According to ML-r2SCAN meta-GGA, a neutral zirconium vacancy (V_Zr) in Zr₅O₆ [C2/m] (Zr-rich conditions) has a formation enthalpy of 1.16 eV.